Surrogate-model predictions for real and hypothetical materials.

When Gd2Pd2O5 (space group P4_2/m) is calculated with ML-r2SCAN shifted to the HSE06 gap, the refractive index for 589 nm light polarised normal to the c axis is 2.54.
When CsYTe2 (space group R-3m) is calculated with ML-r2SCAN shifted to the HSE06 gap with spin–orbit coupling, the refractive index for 589 nm light polarised normal to the c axis is 2.84.
We ran ML-r2SCAN+rVV10 shifted to the HSE06 gap on RbYTe2 (space group R-3m) and found that its refractive index for 589 nm light polarised normal to the c axis is 2.77.
When Na2TlAlTe4 (space group I-4) is calculated with ML-r2SCAN+rVV10 shifted to the HSE06 gap, the refractive index for 589 nm light polarised normal to the c axis is 3.19.
When SrZrGe3O9 (space group P-6c2) is calculated with ML-r2SCAN shifted to the HSE06 gap, the refractive index for 589 nm light polarised normal to the c axis is 1.73.
We ran ML-r2SCAN shifted to the HSE06 gap on TlGdMo2O8 (space group P-3m1) and found that its refractive index for 589 nm light polarised normal to the c axis is 1.93.
When InNaAl2Br8 (space group R-3) is calculated with ML-r2SCAN+rVV10 shifted to the HSE06 gap, the refractive index for 589 nm light polarised normal to the c axis is 1.91.
When Na2PdF6 (space group P42/mnm) is calculated with ML-r2SCAN shifted to the HSE06 gap, the refractive index for 589 nm light polarised normal to the c axis is 1.62.
When Cs2Rb2HgBi2 (space group R-3m) is calculated with ML-r2SCAN shifted to the HSE06 gap with spin–orbit coupling, the refractive index for 589 nm light polarised normal to the c axis is 2.58.
When CsK2Au3 (space group P4/mmm) is calculated with ML-r2SCAN shifted to the HSE06 gap with spin–orbit coupling, the refractive index for 589 nm light polarised normal to the c axis is 3.31.
We ran ML-r2SCAN shifted to the HSE06 gap on MgWO4 (space group I4_1/amd) and found that its refractive index for 589 nm light polarised normal to the c axis is 1.91.
We ran ML-r2SCAN shifted to the HSE06 gap on Rb2AgF5 (space group P4/mmm) and found that its refractive index for 589 nm light polarised normal to the c axis is 1.69.
We ran ML-r2SCAN+rVV10 shifted to the HSE06 gap on Rb2TeF6 (space group P4/mnc) and found that its refractive index for 589 nm light polarised normal to the c axis is 1.59.
When Ba2AlMoO6 (space group I4/mmm) is calculated with ML-r2SCAN+U shifted to the HSE06 gap, the refractive index for 589 nm light polarised normal to the c axis is 2.35.
When KLaSe2 (space group R-3m) is calculated with ML-r2SCAN shifted to the HSE06 gap with spin–orbit coupling, the refractive index for 589 nm light polarised normal to the c axis is 2.46.
We ran ML-r2SCAN+rVV10 shifted to the HSE06 gap on ordered Cs1.5Rb0.5KAs (space group P3m1) and found that its refractive index for 589 nm light polarised normal to the c axis is 2.43.
When RbAgAt2 (space group P3m1) is calculated with ML-r2SCAN+rVV10 shifted to the HSE06 gap, the refractive index for 589 nm light polarised normal to the c axis is 2.21.
We ran ML-r2SCAN shifted to the HSE06 gap on K6ZnO4 (space group P63mc) and found that its refractive index for 589 nm light polarised normal to the c axis is 1.80.
When Zn2Pt3O8 (space group P6_3mc) is calculated with ML-r2SCAN+U shifted to the HSE06 gap, the refractive index for 589 nm light polarised normal to the c axis is 2.63.
When AgWSbO6 (space group P-31c) is calculated with ML-r2SCAN shifted to the HSE06 gap, the refractive index for 589 nm light polarised normal to the c axis is 2.43.
We ran ML-r2SCAN+rVV10 shifted to the HSE06 gap on Rb2SBr6 (space group I4/m) and found that its refractive index for 589 nm light polarised normal to the c axis is 2.85.
When BaTiSn3O9 (space group P-6c2) is calculated with ML-r2SCAN shifted to the HSE06 gap, the refractive index for 589 nm light polarised normal to the c axis is 1.93.
We ran ML-r2SCAN shifted to the HSE06 gap on Tl2SeO2 (space group I4_1md) and found that its refractive index for 589 nm light polarised normal to the c axis is 2.81.
When Tl2SeBr6 (space group I4/m) is calculated with ML-r2SCAN+rVV10 shifted to the HSE06 gap, the refractive index for 589 nm light polarised normal to the c axis is 2.92.
We ran ML-r2SCAN shifted to the HSE06 gap on SrSnRhO6 (space group P3) and found that its refractive index for 589 nm light polarised normal to the c axis is 2.83.
We ran ML-r2SCAN shifted to the HSE06 gap on KPdAg3(CN)6 (space group P312) and found that its refractive index for 589 nm light polarised normal to the c axis is 1.87.
We ran ML-r2SCAN+U shifted to the HSE06 gap on AgCdGaF6 (space group P-31c) and found that its refractive index for 589 nm light polarised normal to the c axis is 1.53.
When CeAg2SeO6 (space group R-3) is calculated with ML-r2SCAN shifted to the HSE06 gap, the refractive index for 589 nm light polarised normal to the c axis is 2.60.
When Rb2LiNpO6 (space group I4/mmm) is calculated with ML-r2SCAN shifted to the HSE06 gap, the refractive index for 589 nm light polarised normal to the c axis is 2.06.
We ran ML-r2SCAN shifted to the HSE06 gap with spin–orbit coupling on RbGaPo2 (space group P6_3/mmc) and found that its refractive index for 589 nm light polarised normal to the c axis is 2.94.
When LiPAsN (space group P4/nmm) is calculated with ML-r2SCAN shifted to the HSE06 gap, the refractive index for 589 nm light polarised normal to the c axis is 2.98.
We ran ML-r2SCAN+rVV10 shifted to the HSE06 gap on MgIn4Sb4Se (space group R3m) and found that its refractive index for 589 nm light polarised normal to the c axis is 4.01.